amorphous Si53Ni25Y22 oxide by ML-r2SCAN+rVV10 (remark: a learned potential made the glass) -> formation energy -2.98 eV/atom
a-Al0.67Hf0.19Sr0.14Ox by ML-r2SCAN+rVV10 (remark: a learned potential made the glass) -> formation energy -3.36 eV/atom